## Nb$_4$Au$_2$AsN (P$\bar{3}$m1)
ML-r²SCAN results
unscreened Drude plasma energy: 2.92 eV

## LiNbCoRu (P4mm)
ML-r²SCAN results
magnetization: 0.011 T

## SmCdPaO$_5$ (Pca2$_1$)
ML-r²SCAN results
V/N: 14.2 Å³/atom

## ScZrCo (Cm)
ML-r²SCAN results
shear wave velocity: 2.64 km s⁻¹

## Ca$_2$Au$_4$AgGe$_3$ (P$\bar{4}$m2)
ML-r²SCAN results
L*: 78.8

## Y$_2$MoIr (P4/mmm)
ML-r²SCAN results
D(E$_F$): 0.76 per eV per atom

## Ac$_2$ScSi (Amm2)
ML-r²SCAN results
density of states at the Fermi energy: 0.65 per eV per atom

## melt-quenched amorphous Ga$_{0.88}$N$_{0.08}$H$_{0.04}$ (2.672 g/cm3)
ML-r2SCAN+rVV10 results
remark: a learned potential made the glass; the potential biases the coordination
mean coordination: 4.6